Properties predicted by machine learning for known or invented materials.

Calculations on VMgO4 (space group Pnma, No. 62) with ML-r²SCAN+U yield a formation energy of -2.36 eV/atom.
With ML-HSE, we obtain for KNTeO3F4 (space group P-1, No. 2) a static dielectric constant of 6.11.
With ML-HSE, we obtain for Gd2BeHfO6 (space group Ibca) an estimated band gap of 5.34 eV.
With ML-r²SCAN, we obtain for GaAuS2 (space group Cc, No. 9) an electronic permittivity of 6.81.
With ML-r²SCAN+rVV10, we obtain for the (100) face of BiCaBS4 (space group C2/m, No. 12) an ionization potential of 5.88 eV.
With ML-r²SCAN, we obtain for Re3FeSn (space group Pmma) a formation energy of 0.20 eV/atom.
With ML-r²SCAN and r²SCAN+rVV10, we obtain for MnPtS4 (space group C2/m, No. 12) a static dielectric constant of 17.9.
Calculations on Sr5Rb10Se10S12O18 (space group P1, No. 1) with ML-r²SCAN yield an electron effective mass of 4.0 m_e.
With ML-r²SCAN, we obtain for CaSiAs2S6 (space group Cm) an electron effective mass of 0.74 m_e.
Calculations on monolayer MoSSe (S side down) on Al(111) with ML-r²SCAN+rVV10 yield a unrelaxed work of separation of 0.47 J/m².
With ML-r²SCAN with hybrid band edges, we obtain for a 4H-SiC channel with a MgHfO3 dielectric (remark: a learned potential made the glass; this method failed a lab check) an electron barrier of 0.69 eV.
Calculations on In0.4375Ga0.5625As/AlP on AlAs0.875Sb0.125(001) with ML-HSE06 + SOC (remark: this method failed a lab check) yield an electron barrier from the first layer into the second of 0.08 eV.